Estimated by a model fitted to DFT

At the ML-predicted r2SCAN+rVV10 level, Pm-3m SrMg(110) on P21/c Ca3WO6(10-1) (remark: this method failed a lab check: work of separation) shows a W$_{sep}$ of 1.8 J m⁻².